Calculated results with some random noise added

approximate HSE06 gives the first-neighbour pair formed by an empty Si lattice site and substitutional C on the Si site in low quartz (SiO2) (remark: C_Si–v_Si(-4) may not be converged; C_Si–v_Si can rearrange into a lower defect; some electrons of C_Si(-2) may be the host's own; the host may rearrange around C_Si(-2); v_Si(-4) may not be converged) a binding energy for E_F pinned at the conduction band's bottom of 0.7 eV.